Within ML-r2SCANh, orthorhombic Zn<sub>2</sub>TiGe<sub>2</sub>O<sub>8</sub> (Cmc2<sub>1</sub>) is found to have a high-frequency relative permittivity of 4.12.
Within an ML model of a learned potential, a-Si<sub>0.26</sub>S<sub>0.74</sub> is found to have a ρ of 1.79 g/cm^3.